Estimates, from a fitted model

# ML-estimated volume modulus [GPa]; ML-estimated formation enthalpy [eV/atom]; ML-estimated highest phonon frequency ω_max [cm⁻¹]; ML-estimated thermal conductivity [W m⁻¹ K⁻¹]
Sb4Se3 43 -0.18 200 0.88
SrRb2O2 40 -1.94 300 1.62
cubic GaO (gallium monoxide) (Fm-3m, No. 225) 120 -1.92 520 15.9
YFe4As12 120 -0.37 330 3.17
cubic CoKCl3 (Pm-3m, No. 221) 26 -1.57 290 1.33
Ti0.2Hf0.8O 210 -2.85 590 4.83
Fe0.72Cu0.28 130 0.08 300 43.4
Ca3Ge9B36C 140 -0.21 1100 13.9
Sn0.9Ge0.1 52 -0.03 170 27.6
Bi2MgHfO6 110 -2.33 730 1.65
AgB2 (silver diboride) 180 0.17 890 54
P3121 SrBeO2 120 -3.11 920 3.88
Ru3Si 280 -0.27 310 18.6
Lu7C9N19 90 -0.87 2200 6.9
RePd 280 -0.04 200 58
PtMoNb 270 -0.38 260 18.2
monoclinic LuSi (lutetium monosilicide) (C2/c, No. 15) 110 -0.85 360 25.2
RhCsF4 45 -2.29 540 1.49
Nd2Rb9P5 22 -0.66 260 0.77
tetragonal Zn2Al2Ce (I4/mmm, No. 139) 75 -0.46 320 26.9
WO 270 -1.13 400 25.3
La2Ir2O7 180 -2.30 650 3.16
SePdTl2 44 -0.35 170 8.8
LaMgSiPO7 110 -3.28 1200 2.77